About these data: all values are estimated by a machine-learned model of the named method and are neither calculated nor measured. Some random noise has been added.

The entry for As on Si's site next to interstitial Zn in diamond cubic Si (Fd-3m) records the ML-estimated HSE06 pairing energy (neutral pair from neutral constituents, isolated defects minus complex) as about 0.50 eV.
For reference, the ML-estimated HSE06 sequential binding energy (energy with which the preformed neutral cluster holds one further neutral interstitial) for interstitial Ru attached to the vacancy-dopant cluster Be3V in diamond cubic Si (Fd-3m) is 1.99 eV.
In this work, the interfacial work of separation for the Pd(001)/Si3N4(0001) (β-silicon nitride structure) boundary decorated with a sheet density of 2.7e14 O atoms per cm² (remark: this method failed its lab check) at the ML-estimated r²SCAN+rVV10 level is 2.1 J m-2.
We consider interstitial Au next to interstitial Ti in wurtzite AlN (P63mc), for which the ML-estimated HSE06 complex binding energy (neutral defects, > 0 is attractive) is about 2.1 eV.
In the ML-estimated HSE06 description of the platinum–iron complex (Ptᵢ–Feᵢ) in ceria (CeO₂) (Fm3̄m, no. 225), the pairing energy (neutral pair from neutral constituents, energy cost of separating the pair) is 1.1 eV.
Question: For Be substituting for Ge located at the Ge(111)/Gd5Si3 boundary (remark: an idealized interface), what is the segregation energy in ML-estimated r2SCAN? Answer: about -0.4 eV.
The ML-estimated HSE06 number for the interstitial binding energy (relative to the existing neutral cluster and a distant neutral interstitial, positive if bound) of an interstitial Cr atom attached to a monovacancy with one Ga substituted in its first shell in Si is 2.5 eV.
